cubic LaPt₂(100) deposited on TiO₂(100) (P4₂/mnm); ML-r2SCAN+rVV10 with HSE06 band edges (remark: this method failed a lab check); Φ_Bn 0.45 eV